Predictions of a model fitted to DFT for possibly hypothetical materials (not simulated directly).

With ML-r²SCAN+rVV10, we obtain for the BaS(100)/Ba3P2O8(0001) interface (remark: this method failed a lab check) a work of separation (WoS) of 0.45 J m-2.
With ML-r²SCAN+rVV10, we obtain for the hexagonal BN(0001)/Se(10-10) interface (remark: this method failed a lab check) a work of separation (WoS) of 0.28 J m-2.
With ML-r²SCAN+rVV10, we obtain for the Y2O3(110)/Bi2TeO5(100) interface (remark: this method failed a lab check) a work of separation (WoS) of 1.07 J m-2.
Calculations on Pca21 PtGeSe(010) on I-43m Ca4Al6O13(100) with ML-r²SCAN+rVV10 (remark: this method failed a lab check) yield a work of separation (WoS) of 0.45 J m-2.
With ML-r²SCAN+rVV10, we obtain for the Ba3SnO(110)/tetragonal GeO2(110) interface, coincidence cell 3 (remark: this method failed a lab check) a work of separation (WoS) of 1.47 J m-2.
Calculations on the AlAs(110)/triclinic HfZrO4(001) [baddeleyite (001)] interface, coincidence cell 2 with ML-r²SCAN+rVV10 (remark: this method failed a lab check) yield a work of separation (WoS) of 1.26 J m-2.
With ML-r²SCAN+rVV10, we obtain for the YSF(0001)/MgF2(101) interface, coincidence cell 2 (remark: this method failed a lab check) a work of separation (WoS) of 1.10 J m-2.
Calculations on the V3B2(100)/Co2AlSi2(0001) interface with ML-r²SCAN+rVV10 (remark: this method failed a lab check) yield a work of separation (WoS) of 4.47 J m-2.
With ML-r²SCAN+rVV10, we obtain for the AuZn(110)/PtS(101) interface (remark: this method failed a lab check) a work of separation (WoS) of 1.68 J m-2.
Calculations on P-3m1 ZrS2(0001) on C2/m Zn2V2O7(021) with ML-r²SCAN+rVV10 (remark: this method failed a lab check) yield a work of separation (WoS) of 0.28 J m-2.
Calculations on the LiOH(001)/tetragonal HfO2(101) interface with ML-r²SCAN+rVV10 (remark: this method failed a lab check) yield a work of separation (WoS) of 0.59 J m-2.
With ML-r²SCAN+rVV10, we obtain for Pm-3m RuAl(100) on I41/amd Mo2N(101) (remark: this method failed a lab check) a work of separation (WoS) of 6.46 J m-2.
Calculations on the Pt(100)/Ru7B3(10-10) interface, coincidence cell 2 with ML-r²SCAN+rVV10 (remark: this method failed a lab check) yield a work of separation (WoS) of 4.91 J m-2.
With ML-r²SCAN+rVV10, we obtain for the ScRh3(100)/LiRhO2(0001) interface (remark: this method failed a lab check) a work of separation (WoS) of 1.53 J m-2.
Calculations on the Ni(110)/OsAl2(001) interface with ML-r²SCAN+rVV10 (remark: this method failed a lab check) yield a work of separation (WoS) of 4.16 J m-2.
Calculations on the In(110)/PbS(110) interface with ML-r²SCAN+rVV10 (remark: this method failed a lab check) yield a work of separation (WoS) of 0.68 J m-2.
Calculations on the Al(111)/ZrTe(10-10) interface with ML-r²SCAN+rVV10 (remark: this method failed a lab check) yield a work of separation (WoS) of 0.72 J m-2.
With ML-r²SCAN+rVV10, we obtain for the PtTe2(0001)/Ti2AlC(0001) interface (remark: this method failed a lab check) a work of separation (WoS) of 2.53 J m-2.
Calculations on the Ti(10-11)/ThTe(110) interface with ML-r²SCAN+rVV10 (remark: this method failed a lab check) yield a work of separation (WoS) of 2.58 J m-2.
With ML-r²SCAN+rVV10, we obtain for the CoF2(100)/chalcopyrite MgSnSb2(100) interface (remark: this method failed a lab check) a work of separation (WoS) of 0.96 J m-2.
Calculations on P42/mnm MgF2(110) on Fd-3m Ge(111) with ML-r²SCAN+rVV10 (remark: this method failed a lab check) yield a work of separation (WoS) of 0.50 J m-2.
With ML-r²SCAN+rVV10, we obtain for P63/mmc Nb2GaC(0001) on P42/mnm SnO2(100) (remark: this method failed a lab check) a work of separation (WoS) of 4.49 J m-2.
With ML-r²SCAN+rVV10, we obtain for the YF3(101)/Sr3GeO(100) interface (remark: this method failed a lab check) a work of separation (WoS) of 0.90 J m-2.
With ML-r²SCAN+rVV10, we obtain for P21/c Ba3P14(010) on R3m InSe(0001) (remark: this method failed a lab check) a work of separation (WoS) of 0.16 J m-2.
With ML-r²SCAN+rVV10, we obtain for the SrHg(100)/MgO(100) interface (remark: this method failed a lab check) a work of separation (WoS) of 0.45 J m-2.
With ML-r²SCAN+rVV10, we obtain for the Cr2GaC(10-10) (P6_3/mmc)/cubic CdS(111)A interface (remark: this method failed a lab check) a work of separation (WoS) of 0.99 J m-2.
With ML-r²SCAN+rVV10, we obtain for the MgCl2(0001)/CaTiO3(010) interface, coincidence cell 3 (remark: this method failed a lab check) a work of separation (WoS) of 0.32 J m-2.
With ML-r²SCAN+rVV10, we obtain for the TiH2(112)/MoO3(100) interface (remark: this method failed a lab check) a work of separation (WoS) of 2.33 J m-2.
With ML-r²SCAN+rVV10, we obtain for the InN(0001)B/AgAlTe2(101) interface (remark: this method failed a lab check) a work of separation (WoS) of 1.45 J m-2.
Calculations on the Ir3Si(001)/tetragonal BaTiO3(210) interface with ML-r²SCAN+rVV10 (remark: this method failed a lab check) yield a work of separation (WoS) of 1.81 J m-2.
Calculations on the SiC(110) (F-43m)/Ba2MgWO6(110) interface, coincidence cell 3 with ML-r²SCAN+rVV10 (remark: this method failed a lab check) yield a work of separation (WoS) of 1.73 J m-2.
With ML-r²SCAN+rVV10, we obtain for Fm-3m NaBr(100) on P-6m2 WC(10-10), fit 3 (remark: this method failed a lab check) a work of separation (WoS) of 0.36 J m-2.